LaSeCl (space group P4/nmm) was studied in ML-r2SCAN and r2SCAN+rVV10, where its highest polar longitudinal frequency equals 262 cm-1.
C4H10N10O8P2Zn3 (space group #15) was studied in ML-r2SCAN+rVV10 shifted to the HSE06 gap, where its onset of direct absorption at 10 per μm equals 6.47 eV.
Within ML-DFT-r2SCAN, Sr3Ca3Hf14Si8 (space group C2/m) is found to have a colour CIELAB (L*) of 73.6.
Within ML-DFT-r2SCAN, LiAl3Co6Pd2Pt8 (space group #123) is found to have a magnetic moment of 0.671 μB/atom.
Within ML-DFT-r2SCAN, the Sc-Hf-Ni-Au compound ScHfNiAu (space group #99) is found to have an interband ε2 (3 eV) of 10.2.
K2SiO3 (space group #12) (300 K) was studied in ML-r2SCAN+rVV10, where its median free path (heat carriers) equals 4.7 nm.
Within ML-r2SCAN+rVV10 and r2SCAN, Al3In2Ga5Ag10Se20 (space group Cm) is found to have a largest longitudinal e of 0.26 C/m².
H at an interstitial site in K3BAs2 (space group #15) was studied in ML-DFT-HSE06 (remark: further charges may be stable), where its transition level below conduction band (0/-1) equals 1.08 eV.
Within ML-DFT-r2SCAN, PdHf2Zr3 (space group P-62m) is found to have an interband ε2 (3 eV) of 13.9.
Within ML-r2SCAN + SOC, Ba2Al3O5(OH)3 (space group Cmce) is found to have a r2SCAN gap with the coupling of 5.04 eV.
Within ML-DFT-r2SCAN, palladium oxide (Pd3O4) (space group #223) is found to have an absorption of a small sphere in water (700 to 1350 nm) of 7.90 μm²/μm³.
copper aluminum telluride (Cu3AlTe4) (space group #215) was studied in ML-vdW-DF3-opt2, where its density equals 5.93 g/cm³.
Within ML-DFT-r2SCAN, the (010) facet of strontium thallium oxide (SrTl2O4) (space group #14) is found to have an estimated gap at face of 0.63 eV.
YVO4 (space group P4/nbm) was studied in ML-r2SCAN shifted to the HSE06 gap, where its refractive index at 589 nm (along c) equals 2.28.
the Sr-Pd-Bi compound Sr2PdBi6 (space group #164) was studied in ML-r2SCAN+rVV10, where its cohesive energy with spin-orbit coupling equals 2.79 eV/atom.
Within ML-DFT-r2SCAN, Mn2InSnGeS8 (space group #82) (300 K) is found to have a lattice thermal conductivity in 100 nm grains of 1.73 W/(m K).
Within ML-DFT-r2SCAN, MgGeAsP (space group I212121) is found to have an electron polaron mass of 0.308 m_e.
Within ML-DFT-r2SCAN, the Zr-Pt-V compound Zr2PtV3 (space group #166) is found to have an interband ε2 (5 eV) of 10.0.
Mn2Zn4Sb3N3 (space group I-4m2) was studied in ML-DFT-r2SCAN, where its elastic constant (C44) equals 35.0 GPa.
Sc2CS (space group P63/mmc) was studied in ML-DFT-r2SCAN, where its resistivity times mean free path equals 375 ×10⁻¹⁶ Ω m².
Within ML-DFT-r2SCAN, a neutral O vacancy in strontium hafnium titanium oxide (Sr8HfTi7O24) (space group #107) (oxygen chemical potential at its upper limit) is found to have a unrelaxed formation energy of 6.6 eV.
MgAl3InSe4O2 (space group #43) was studied in ML-r2SCAN+rVV10, where its density equals 3.87 g/cm³.
CsYbBr3 (space group Pnma) was studied in ML-r2SCAN and r2SCAN+rVV10, where its ionic permittivity equals 4.40.
Within ML-r2SCAN+rVV10, CuAu(101) on ZrO2(−111) (baddeleyite structure) (remark: this method failed a lab check) is found to have a work of adhesion (at most twice the metal's surface energy) of 0.89 J/m².